Machine-learning estimates for known or invented materials:

Within ML-r²SCAN+rVV10 with HSE06 band edges, monolayer WSSe (S side down) on TiTe2 (remark: this method failed a lab check) is found to have a barrier height Φ_Bn of 1.0 eV.